At the ML-r2SCAN level, amorphous 43.6HfO$_2$–21.2La$_2$O$_3$–35.2ZrO$_2$ (mol%) (remark: a learned potential made the glass) shows a static relative permittivity ε$_r$ of 22.8.
At the ML-r2SCAN+rVV10 with HSE06 band edges level, K(110) deposited on As$_2$Te$_3$(100) (remark: this method failed a lab check) shows an electron barrier height of -0.03 eV.
At the ML-r2SCAN+rVV10 level, SrLi2SnSe2S2 [P3m1] (at 300 K) shows an isotopically pure lattice thermal conductivity of 4.3 W/mK.
According to ML-r2SCAN on a learned potential's paths, praseodymium vacancy ($\mathrm{V_{Pr}}$) diffusion in tetragonal Pr$_2$Mn$_2$O$_3$Se$_2$ [I4/mmm, no. 139] (ion charge: 1, path: the easiest) has an E$_m$ of 2.57 eV.